Crystal	Symmetry	Functional	Remark	Result
junction between In0.5625Al0.4375As0.9375Sb0.0625 and Hg0.0625Mg0.9375S0.6875Te0.3125, coherently strained to (001)-oriented InP	-	ML-HSE06 + spin-orbit coupling	this method failed a lab check	ΔE_v (In0.5625Al0.4375As0.9375Sb0.0625 relative to Hg0.0625Mg0.9375S0.6875Te0.3125) 0.9 eV
trigonal In2Ba3H4O8(11-20) surface	P3	ML-r²SCAN	-	valence band maximum below the vacuum level 4.7 eV
orthorhombic AcSbS3(010) surface	Pna2_1	ML-r²SCAN+rVV10	-	γ_surf 0.5 J/m²
Pt2Si/Ge(111) contact	-	ML-r²SCAN	-	interface energy per unit area 0.5 J/m²